Values estimated by a neural network for materials that may not exist:

Within ML-r2SCAN, double perovskite Sr₂GdSbO₆ (T = 300 K) is found to have a frequency ω at which the normalized cumulative κ_L reaches 90% of 171 cm-1.
Mg4P6ON12 (I-43m) (at 300 K) was studied in ML-r2SCAN, where its frequency ω at which the normalized cumulative κ_L reaches 90% equals 226 cm-1.
Within ML-r²SCAN+rVV10, orthorhombic Mg4 O1 Se3 (Pmn2₁, no. 31) (T = 300 K) is found to have a frequency ω at which the normalized cumulative κ_L reaches 90% of 124 cm-1.
Within ML-r²SCAN+U, Mn2FeNbO6 (P21/c) (at 300 K) is found to have a frequency ω at which the normalized cumulative κ_L reaches 90% of 227 cm-1.
Within ML-r²SCAN+rVV10, monoclinic Ca1 Eu1 Te2 (P2₁/c, no. 14) (T = 300 K) is found to have a frequency ω at which the normalized cumulative κ_L reaches 90% of 84 cm-1.
Within ML-r2SCAN, monoclinic Ba3 Ca1 Mg2 O14 Si4 (Cm, no. 8) (T = 300 K) is found to have a frequency ω at which the normalized cumulative κ_L reaches 90% of 230 cm-1.
orthorhombic As1 Ca2 Mg1 Sb1 (Cmc2₁, no. 36) (T = 300 K) was studied in ML-r²SCAN+rVV10, where its frequency ω at which the normalized cumulative κ_L reaches 90% equals 121 cm-1.
Within ML-r2SCAN, monoclinic Ho1 K1 O2 (P2₁/c, no. 14) (T = 300 K) is found to have a frequency ω at which the normalized cumulative κ_L reaches 90% of 178 cm-1.
Within ML-r2SCAN, monoclinic Ca1 Mo1 N3 (C2/m, no. 12) (T = 300 K) is found to have a frequency ω at which the normalized cumulative κ_L reaches 90% of 199 cm-1.
LaGe7S12 (P21) (at 300 K) was studied in ML-r2SCAN, where its frequency ω at which the normalized cumulative κ_L reaches 90% equals 82 cm-1.
SrY2Si2O7F2 (P-1) (at 300 K) was studied in ML-r2SCAN, where its frequency ω at which the normalized cumulative κ_L reaches 90% equals 190 cm-1.
monoclinic O6 Pa2 Sr1 (C2/m, no. 12) (T = 300 K) was studied in ML-r2SCAN, where its frequency ω at which the normalized cumulative κ_L reaches 90% equals 270 cm-1.